Surrogate-model predictions for materials that may not exist (not calculations)

## Be3SeTe2 [#36], temperature: 300
ML-DFT (r2SCAN) results
lattice contribution to the thermal conductivity at 300 K (directional average, single isotope per element, r2SCAN + BTE): 48 W/(m K)

## MgZrAs2Se6 [#142], 300 K
ML-r2SCAN+rVV10 results
lattice contribution to thermal conductivity in the isotopically pure limit: 1.07 W/(m K)

## Ni2MnO3 [#164], 300 K
ML-DFT (r2SCAN) results
lattice contribution to thermal conductivity in the isotopically pure limit: 14.5 W/(m K)

## Cs3RbTc2O8 [C2/m], at 300 K
ML-DFT (r2SCAN) results
lattice contribution to thermal conductivity in the isotopically pure limit: 0.57 W/(m K)

## Rb2LaMg3ReN6 [#1]
ML-DFT (r2SCAN) results
lattice contribution to the thermal conductivity at 300 K (directional average, single isotope per element, r2SCAN + BTE): 2.93 W/(m K)

## sodium hexafluoroniobate (NaNbF6) [#148], 300 K
ML-DFT (r2SCAN) results
lattice contribution to thermal conductivity in the isotopically pure limit: 1.00 W/(m K)

## sodium tantalate (NaTaO3) [#62], 300 K
ML-DFT (r2SCAN) results
lattice contribution to thermal conductivity in the isotopically pure limit: 4.5 W/(m K)

## LiSrIrH6 [F-43m], temperature: 300
ML-r2SCAN+rVV10 results
lattice contribution to the thermal conductivity at 300 K (directional average, single isotope per element, r2SCAN + BTE): 3.20 W/(m K)

## BaTa2Cl6F6 [#38], 300 K
ML-DFT (r2SCAN) results
lattice contribution to thermal conductivity in the isotopically pure limit: 0.69 W/(m K)

## NaAlSb4 [#62], temperature: 300
ML-DFT (r2SCAN) results
lattice contribution to the thermal conductivity at 300 K (directional average, single isotope per element, r2SCAN + BTE): 0.86 W/(m K)

## NbWO4 [#52], temperature: 300
ML-DFT (r2SCAN) results
lattice contribution to the thermal conductivity at 300 K (directional average, single isotope per element, r2SCAN + BTE): 9.7 W/(m K)

## CaY2O4 [#227], 300 K
ML-DFT (r2SCAN) results
lattice contribution to thermal conductivity in the isotopically pure limit: 15.8 W/(m K)